Machine-learning estimates, not calculations

crystal  functional  remark  result
DyCl3 (010)/Rb2HgO2 (101) junction  ML-estimated r²SCAN+rVV10  -  work of separation (WoS) 0.25 J m⁻²
CuBr (110)/Na2HgO2 (110) junction  ML-estimated r²SCAN+rVV10  -  work of separation (WoS) 0.38 J m⁻²
In (101)/Co2AlSi2 (0001) junction  ML-estimated r²SCAN+rVV10  -  work of separation (WoS) 1.54 J m⁻²
Ag3PS4 (010)/hexagonal Si3N4 (0001) junction  ML-estimated r²SCAN+rVV10  -  work of separation (WoS) 1.37 J m⁻²
Bi2Ti4O11 (100)/K2HgO2 (001) junction  ML-estimated r²SCAN+rVV10  -  work of separation (WoS) 0.36 J m⁻²
VB2 (10-12)/NbGe2 (0001) junction  ML-estimated r²SCAN+rVV10  -  work of separation (WoS) 3.58 J m⁻²
Pd (100)/HfIr3 (100) junction  ML-estimated r²SCAN+rVV10  -  work of separation (WoS) 5.94 J m⁻²
KBr (110)/AgScO2 (01-12) junction  ML-estimated r²SCAN+rVV10  -  work of separation (WoS) 0.68 J m⁻²
SiO2 (101) (α-cristobalite structure) with a Hf (0001) overlayer  ML-estimated r²SCAN+rVV10  this method failed a lab check: a work of adhesion's change between two substrates  interfacial cleavage energy 1.28 J m⁻²
RuAl (110)/Zn2V2O7 (110) junction  ML-estimated r²SCAN+rVV10  this method failed a lab check: work of separation  work of separation (WoS) 1.64 J m⁻²
GeO2 (100) (rutile structure) with a V (110) overlayer  ML-estimated r²SCAN+rVV10  this method failed a lab check: a work of adhesion's change between two substrates  interfacial cleavage energy 4.97 J m⁻²
BaAg5 (0001)/Ni3Ge (111) junction  ML-estimated r²SCAN+rVV10  -  work of separation (WoS) 2.37 J m⁻²
VSi2 (0001) (C40 structure) with an In (101) overlayer  ML-estimated r²SCAN+rVV10  this method has passed no lab check, and failed one on pairs that react  interfacial cleavage energy 1.64 J m⁻²
Re(0001) on PdCoO2(01−12) (delafossite structure)  ML-estimated r²SCAN+rVV10  this method has passed no lab check, and failed one on pairs that react  interfacial cleavage energy 2.81 J m⁻²
Fm-3m DyH2(111) on P-3m1 SiTe2(01-11)  ML-estimated r²SCAN+rVV10  -  work of separation (WoS) 1.43 J m⁻²
Ibam Ti6Ge5(011) on F-43m BeTe(110)  ML-estimated r²SCAN+rVV10  this method failed a lab check: work of separation  work of separation (WoS) 1.3 J m⁻²
P63/mmc C(0001) on C2/m NbTe2(20-1)  ML-estimated r²SCAN+rVV10  -  work of separation (WoS) 0.35 J m⁻²
P6/mmm NbAu2(11-20) on Cmce Bi2TeO6(010)  ML-estimated r²SCAN+rVV10  this method failed a lab check: work of separation  work of separation (WoS) 2.36 J m⁻²
Ag2BaGeS4 (001)/MgWO4 (010) junction  ML-estimated r²SCAN+rVV10  -  work of separation (WoS) 0.5 J m⁻²
TiAl3 (001)/CuInTe2 (110) junction  ML-estimated r²SCAN+rVV10  this method failed a lab check: work of separation  work of separation (WoS) 1.66 J m⁻²
Im-3m Cs(111) on P-3c1 Mg4Nb2O9(0001)  ML-estimated r²SCAN+rVV10  this method failed a lab check: work of separation  work of separation (WoS) 0.74 J m⁻²
AgI (110)/CaF2 (111) junction  ML-estimated r²SCAN+rVV10  -  work of separation (WoS) 0.17 J m⁻²
Imma BaPbO3(121) on Fm-3m ZrO2(110)  ML-estimated r²SCAN+rVV10  -  work of separation (WoS) 2 J m⁻²
Fe (110)/Ca3SnO (100) junction  ML-estimated r²SCAN+rVV10  this method failed a lab check: work of separation  work of separation (WoS) 1.13 J m⁻²